Approximate values from a learned model for materials that may not exist (not simulated directly)

When orthorhombic Ni3Mn5As4P3 (space group Pmma, no. 51) is calculated with ML-r2SCAN, the elastic tensor component C12 is 53 GPa.

We ran ML-r2SCAN on cubic gallium aluminum phosphide (Ga7AlP8) (space group F-43m, no. 216) and found that its elastic tensor component C12 is 61 GPa.

We ran ML-r2SCAN on tetragonal Y5Mg4Hf intermetallic (space group P4/mmm, no. 123) and found that its elastic tensor component C12 is 32 GPa.

When trigonal Bi3Ni8Ga3Al4TiC (space group P3m1, no. 156) is calculated with ML-r2SCAN, the elastic tensor component C12 is 77 GPa.

When orthorhombic potassium rubidium osmium nitride (KRb3Os4N12) (space group Pnma, no. 62) is calculated with ML-r2SCAN, the elastic tensor component C12 is 22 GPa.

We ran ML-r2SCAN on tetragonal barium scandium indium antimonide (BaScInSb2) (space group I4mm, no. 107) and found that its elastic tensor component C12 is 31 GPa.

When Ta3Zn5IrPt2N4 (space group Cmmm) is calculated with ML-r2SCAN, the elastic tensor component C12 is 150 GPa.

When monoclinic AsYO2 (space group C2/m, no. 12) is calculated with ML-r2SCAN+U, the elastic tensor component C12 is 54 GPa.

When tetragonal RuMgRh4Al2 intermetallic (space group P4/mmm, no. 123) is calculated with ML-r2SCAN, the elastic tensor component C12 is 110 GPa.

We ran ML-r2SCAN on tetragonal calcium palladium copper germanide (Ca2Pd3CuGe4) (space group P-4m2, no. 115) and found that its elastic tensor component C12 is 56 GPa.

We ran ML-r2SCAN on cubic NpO2H (space group P213, no. 198) and found that its elastic tensor component C12 is 74 GPa.

When MnCoP2 (space group P21/m) is calculated with ML-r2SCAN, the elastic tensor component C12 is 68 GPa.

We ran ML-r2SCAN on TmWO4Br (space group P-1) and found that its elastic tensor component C12 is 33 GPa.

We ran ML-r2SCAN+U and HSE06 on hexagonal rubidium chromium fluoride (RbCrF4) (space group P-62m, no. 189) and found that its elastic tensor component C12 is 22 GPa.

When tetragonal HfPd5Fe2 intermetallic (space group I4mm, no. 107) is calculated with ML-r2SCAN, the elastic tensor component C12 is 131 GPa.

We ran ML-r2SCAN on Ni2AsPdRu9W3 (space group Cmcm) and found that its elastic tensor component C12 is 208 GPa.